Estimated by a model fitted to DFT

compound  theory  remark  work of separation [J/m²]
β′-NbRu(101)/hexagonal Nb2GaC(10-10)  ML-estimated r2SCAN+rVV10  -  3.7
hexagonal NiSb(10-11)/orthorhombic Rh2S3(100)  ML-estimated r2SCAN+rVV10  this method failed a lab check: work of separation  1.8
Fd-3m Ti2C(100) on Fmmm Cs2P3(111)  ML-estimated r2SCAN+rVV10  this method failed a lab check: work of separation  2
cubic LuS(100)/grossite CaAl4O7(110)  ML-estimated r2SCAN+rVV10  this method failed a lab check: work of separation  1.7
Pbam Ru5Si3(100) on Fm-3m Pd(100)  ML-estimated r2SCAN+rVV10  -  4.2
tetragonal FePt(101)/marcasite-type NiSb2(101)  ML-estimated r2SCAN+rVV10  -  2.1
cubic YN(100)/cubic SrTiO3(100)  ML-estimated r2SCAN+rVV10  -  1.4
Immm Li2PdO2(001) on P21/m TiS3(101)  ML-estimated r2SCAN+rVV10  -  0.4
CsCl-type LiTl(100)/α-Pt2Si(101)  ML-estimated r2SCAN+rVV10  -  2.4
Fm-3m Co2FeAl(110) on P21/m ZrTe3(001)  ML-estimated r2SCAN+rVV10  -  1.6
tetragonal GeO2(101)/orthorhombic InPO4(010)  ML-estimated r2SCAN+rVV10  -  0.6
R-3 Y6WO12(10-11) on R-3m KNdS2(10-11)  ML-estimated r2SCAN+rVV10  -  1.1
trigonal Hf2N2S(0001)/cubic Rb2Te(111)  ML-estimated r2SCAN+rVV10  -  0.3
cubic LaMg2(110)/marcasite-type OsSb2(110)  ML-estimated r2SCAN+rVV10  this method failed a lab check: work of separation  2.5
cubic Fe(110)/cubic ZnGa2O4(110)  ML-estimated r2SCAN+rVV10  this method failed a lab check: work of separation  2
tetragonal FePt(001)/hexagonal YB2(10-11)  ML-estimated r2SCAN+rVV10  -  3.4
tetragonal V3B2(201)/cubic La2O3(110)  ML-estimated r2SCAN+rVV10  this method failed a lab check: work of separation  1.8
cubic InP(111)B/rhombohedral KSmS2(0001)  ML-estimated r2SCAN+rVV10  -  0.5
CsCl-type PrHg(110)/ε-Cu15Si4(110)  ML-estimated r2SCAN+rVV10  -  2.4
P-3m1 NiTe2(0001) on Fd-3m Ag2MoO4(111)  ML-estimated r2SCAN+rVV10  this method failed a lab check: work of separation  0.6
P4/mmm Ba2Nb5O9(001) on F-43m ZnTe(110)  ML-estimated r2SCAN+rVV10  this method failed a lab check: work of separation  0.7
Pm-3m TiRu(100) on P63/mmc K3As(0001)  ML-estimated r2SCAN+rVV10  this method failed a lab check: work of separation  1.3
cubic PbSe(110)/CsCl-type TlCl(110)  ML-estimated r2SCAN+rVV10  -  0.4
tetragonal Y2BiO2(103)/rock-salt KF(100)  ML-estimated r2SCAN+rVV10  this method failed a lab check: work of separation  0.6